Machine-learning estimates, not calculations

Ca on B's site next to interstitial Cr in h-BN (space group P63/mmc) was studied in ML-HSE06 (remark: shallow levels aren't counted), where its (0/-) level relative to the valence band maximum equals 4.98 eV. A C interstitial defect neighboring a C interstitial defect (C_{i}–C_{i}) in theta-aluminum(III) oxide was studied in ML-HSE06 (remark: shallow levels aren't counted), where its (0/2-) level relative to the valence band maximum equals 5.2 eV. Within ML-HSE06, P replacing O neighboring Mo replacing Ti (P_{O}–Mo_{Ti}) in tetragonal strontium titanium trioxide (space group I4/mcm) (remark: shallow levels aren't counted) is found to have a (+/0) level relative to the valence band maximum of 2.8 eV. As on O's site next to Sn on Ga's site in beta-Ga2O3 (space group C2/m) was studied in ML-predicted HSE06 (remark: shallow levels aren't counted), where its (2+/+) level relative to the valence band maximum equals 1.95 eV. Within ML-estimated HSE06, Y replacing Hf neighboring As replacing Hf (Y_{Hf}–As_{Hf}) in hafnium(IV) oxide (space group Pca21) (remark: shallow levels aren't counted) is found to have a (2-/4-) level relative to the valence band maximum of 5 eV. A Fe interstitial defect neighboring an In vacancy (Fe_{i}–V_{In}) in indium monophosphide was studied in ML-HSE06 (remark: shallow levels aren't counted), where its (+/0) level relative to the valence band maximum equals 0.13 eV. Ca replacing Zr neighboring B replacing Hf (Ca_{Zr}–B_{Hf}) in ordered Hf0.5Zr0.5O2 (space group Pc) (chemically ordered alloy) was studied in surrogate HSE06 (remark: shallow levels aren't counted), where its (0/-) level relative to the valence band maximum equals 1.1 eV. Within surrogate HSE06, a C interstitial defect neighboring Ca replacing Si (C_{i}–Ca_{Si}) in alpha-quartz silicon(IV) oxide (remark: shallow levels aren't counted) is found to have a (0/-) level relative to the valence band maximum of 3.44 eV. Within ML-estimated HSE06, a vanadium interstitial defect neighboring W replacing Sc in cubic scandium sesquioxide (remark: shallow levels aren't counted) is found to have a (6+/5+) level relative to the valence band maximum of 1.63 eV. O on N's site next to Te on N's site in wurtzite GaN (space group P63mc) was studied in estimated HSE06 (remark: shallow levels aren't counted), where its (2+/0) level relative to the valence band maximum equals 3.12 eV. A Be interstitial defect neighboring Ag replacing Si (Be_{i}–Ag_{Si}) in 4H-carborundum was studied in ML-predicted HSE06 (remark: shallow levels aren't counted), where its (0/-) level relative to the valence band maximum equals 1.74 eV. Within ML-HSE06, Hf replacing Si neighboring Br replacing N (Hf_{Si}–Br_{N}) in β-trisilicon tetranitride (space group P63/m) (remark: shallow levels aren't counted) is found to have a (0/-) level relative to the valence band maximum of 4.59 eV. Within surrogate HSE06, interstitial O neighboring S replacing O (O_{i}–S_{O}) in bixbyite yttrium sesquioxide (remark: shallow levels aren't counted) is found to have a (0/2-) level relative to the valence band maximum of 3.03 eV. An As vacancy neighboring In replacing B (V_{As}–In_{B}) in cubic boron monoarsenide was studied in ML-predicted HSE06 (remark: shallow levels aren't counted), where its (0/-) level relative to the valence band maximum equals 1.13 eV. Within ML-predicted HSE06, Ba on Zr's site next to P on Si's site in ZrSiO4 (space group I41/amd) (remark: shallow levels aren't counted) is found to have a (2+/+) level relative to the valence band maximum of 0.19 eV. Within ML-estimated HSE06, an O interstitial defect neighboring substitutional S (O_{i}–S_{Ge}) in germanium (remark: shallow levels aren't counted) is found to have a (2+/+) level relative to the valence band maximum of 0.28 eV.